{"formula": "K₄Mo₃N₈Sc", "sg": "R3̄m, rhombohedral", "xc": "ML-DFT-r2SCAN", "electrical resistivity times electron mean free path (ρ·λ) for transport along the best axis [×10⁻¹⁶ Ω m²]": 30.9}
{"formula": "La3IrC4", "sg": "C2/m", "xc": "ML-DFT-r2SCAN", "intensity reflection coefficient at 550 nm [%]": 42.5}
{"formula": "Co₄Ge₃Rh₄Sm₄Sn", "sg": "Imm2, orthorhombic", "xc": "ML-DFT-r2SCAN", "ε″ (interband, 5 eV)": 8.8}
{"formula": "O₂Sc", "sg": "C2/m, monoclinic", "xc": "ML-DD-r2SCANH with spin-orbit coupling", "DD-r²SCANH Eg(min. direct) − Eg(fundamental) [eV]": 0.133}